# Estimates from a network trained on simulations for real and hypothetical materials

## a-Mg47Zr33Pd14Ti6
ML-r2SCAN meta-GGA results
remark: a learned potential made the glass
ΔE_f: -0.1 eV per atom

## melt-quenched amorphous Se60As35Ge5
ML-r2SCAN+rVV10 results
remark: a learned potential made the glass
ΔE_f: -0.1 eV per atom

## a-Co43Fe38Mo11Nb8
ML-r2SCAN meta-GGA results
remark: a learned potential made the glass
ΔE_f: 0.1 eV per atom

## amorphous Nb53Al36Sr11 oxide
ML-r2SCAN+rVV10 results
remark: a learned potential made the glass
ΔE_f: -3.0 eV per atom

## melt-quenched amorphous Ta0.73Al0.21P0.06O1.47N0.54
ML-r2SCAN+rVV10 results
remark: a learned potential made the glass
ΔE_f: -2.5 eV per atom

## melt-quenched amorphous Ga2O3-SnO2-GeO2 (molar ratio 78.6:12.5:8.9)
ML-r2SCAN+rVV10 results
remark: a learned potential made the glass
ΔE_f: -2.0 eV per atom

## melt-quenched amorphous Se44Ge40S12Al4
ML-r2SCAN+rVV10 results
remark: a learned potential made the glass
ΔE_f: -0.2 eV per atom

## amorphous Si93Ba7 oxynitride with 66% N
ML-r2SCAN+rVV10 results
remark: a learned potential made the glass
ΔE_f: -1.7 eV per atom